Surrogate-model predictions

| formula | space group | system | functional | result |
|---|---|---|---|---|
| α-Al2O3 | - | Fe_Al-La_Al complex | estimated HSE06 hybrid DFT | binding energy (positive if they attract) (Fe_Al(+1) + La_Al(+1) → Fe_Al–La_Al(+2)) 0.39 eV |
| bixbyite In2O3 | Ia-3 | Te on O's site next to Zn on In's site | ML-HSE06 hybrid DFT | binding energy (positive if they attract) (between neutral defects) 1.67 eV |
| o-HfO2 | Pca21 | Ta_Hf-W_Hf complex | estimated HSE06 hybrid DFT | binding energy (positive if they attract) (Ta_Hf(0) + W_Hf(0) → Ta_Hf–W_Hf(0)) 0.24 eV |
| Si | - | Au_Si-Ti_Si complex | ML-estimated HSE06 hybrid DFT | binding energy (positive if they attract) (Au_Si(+1) + Ti_Si(0) → Au_Si–Ti_Si(+1)) 0.67 eV |
| rutile SnO2 | P42/mnm | C on O's site next to N on O's site | ML-predicted HSE06 hybrid DFT | binding energy (positive if they attract) (Fermi level at the valence band's top) -1.69 eV |
| beta-Si3N4 | P63/m | Ag_Si-Zn_Si complex | ML-HSE06 hybrid DFT | binding energy (positive if they attract) (Ag_Si(+1) + Zn_Si(0) → Ag_Si–Zn_Si(+1)) 0.75 eV |
| Si2N2O | Cmc21 | B_Si-Te_O complex | estimated HSE06 hybrid DFT | binding energy (positive if they attract) (B_Si(-1) + Te_O(0) → B_Si–Te_O(-1)) 0.97 eV |
| hexagonal La2O3 | P-3m1 | Be_La-C_O complex | ML-estimated HSE06 hybrid DFT | binding energy (positive if they attract) (Be_La(-1) + C_O(+2) → Be_La–C_O(+1)) 2.33 eV |
| AlN | - | W_Al-V_N complex | ML-predicted HSE06 hybrid DFT | binding energy (positive if they attract) (W_Al(0) + v_N(0) → W_Al–v_N(0)) 2.65 eV |
| CuAu-I ordered InGaAs2 | P-4m2 | B on Ga's site next to a vacancy of Ga, an ordered alloy | surrogate HSE06 hybrid DFT | binding energy (positive if they attract) (Fermi level at the conduction band's bottom) 0.02 eV |
| 4H-SiC | P63mc | Ag on Si's site next to interstitial N | surrogate HSE06 hybrid DFT | binding energy (positive if they attract) (between neutral defects) 1.86 eV |
| InGaZnO4 | P2/m | Hf_Zn-Cr_i complex, ordered alloy phase | ML-HSE06 hybrid DFT | binding energy (positive if they attract) (between neutral defects) 0.32 eV |
| monoclinic ZrO2 | P21/c | F_i-Ni_i complex | ML-HSE06 hybrid DFT | binding energy (positive if they attract) (F_i(-1) + Ni_i(0) → F_i–Ni_i(-1)) 0.4 eV |
| ordered Hf0.5Zr0.5O2 | Pc | Be_Zr-Sb_Hf complex, ordered alloy phase | surrogate HSE06 hybrid DFT | binding energy (positive if they attract) (Be_Zr(-2) + Sb_Hf(-1) → Be_Zr–Sb_Hf(-3)) 0.18 eV |
| MgO | - | Li_Mg-S_O complex | surrogate HSE06 hybrid DFT | binding energy (positive if they attract) (between neutral defects) 1.33 eV |
| C | Fd-3m | Si on C's site next to interstitial Mn | ML-estimated HSE06 hybrid DFT | binding energy (positive if they attract) (between neutral defects) 0.61 eV |
| cubic CaF2 | - | Ag_Ca-K_Ca complex | ML-predicted HSE06 hybrid DFT | binding energy (positive if they attract) (between neutral defects) 0.87 eV |
| h-BN | - | Ca_B-F_i complex | ML-estimated HSE06 hybrid DFT | binding energy (positive if they attract) (Fermi level at mid-gap) 1.17 eV |
| ZnO | - | Sn_Zn-Li_i complex | ML-HSE06 hybrid DFT | binding energy (positive if they attract) (between neutral defects) 0.06 eV |
| tetragonal SrTiO3 | I4/mcm | Br on O's site next to Si on Sr's site | ML-estimated HSE06 hybrid DFT | binding energy (positive if they attract) (Br_O(+1) + Si_Sr(0) → Br_O–Si_Sr(+1)) 0.48 eV |
| bixbyite Sc2O3 | - | magnesium on the scandium site adjacent to vanadium at an interstitial site | estimated HSE06 hybrid DFT | binding energy (positive if they attract) (Mg_Sc(-1) + vanadium_i(+1) → Mg_Sc–vanadium_i(0)) 0.66 eV |
| wurtzite GaN | P63mc | vacancy of Ga next to interstitial K | ML-estimated HSE06 hybrid DFT | binding energy (positive if they attract) (v_Ga(0) + K_i(+1) → v_Ga–K_i(+1)) 1.3 eV |
| ZnSe | - | O_Se-V_Se complex | estimated HSE06 hybrid DFT | binding energy (positive if they attract) (Fermi level at the valence band's top) 0.22 eV |
| 2H-MoS2 | - | Na_Mo-Si_S complex | ML-HSE06 hybrid DFT | binding energy (positive if they attract) (Na_Mo(-1) + Si_S(0) + h⁺ → Na_Mo–Si_S(0)) 2.04 eV |
| ZnTe | - | Al_Zn-Ga_Te complex | ML-estimated HSE06 hybrid DFT | binding energy (positive if they attract) (Al_Zn(+1) + Ga_Te(-1) → Al_Zn–Ga_Te(0)) 0.72 eV |
| AlAs | - | B_Al-Cu_Al complex | estimated HSE06 hybrid DFT | binding energy (positive if they attract) (B_Al(0) + Cu_Al(-1) → B_Al–Cu_Al(-1)) 0.11 eV |
| cubic BAs | F-43m | Ti_B-Na_i complex | ML-HSE06 hybrid DFT | binding energy (positive if they attract) (Ti_B(+1) + Na_i(+1) → Ti_B–Na_i(+2)) -0.13 eV |
| alpha-SnO | P4/nmm | Br on O's site next to interstitial Be | estimated HSE06 hybrid DFT | binding energy (positive if they attract) (Br_O(+1) + Be_i(+2) → Br_O–Be_i(+3)) -0.41 eV |
| 2H-WSe2 | P63/mmc | Mg_W-Zn_W complex | estimated HSE06 hybrid DFT | binding energy (positive if they attract) (between neutral defects) 1.2 eV |
| tungstenite (WS2) | P63/mmc | As_W-Zr_W complex | ML-HSE06 hybrid DFT | binding energy (positive if they attract) (between neutral defects) 0.21 eV |
| cubic ZnS | - | Si_Zn-V_S complex | surrogate HSE06 hybrid DFT | binding energy (positive if they attract) (Si_Zn(+2) + v_S(+2) → Si_Zn–v_S(+4)) -1.77 eV |
| GaAs | - | Ge_Ga-Li_i complex | estimated HSE06 hybrid DFT | binding energy (positive if they attract) (Fermi level at the conduction band's bottom) -0.08 eV |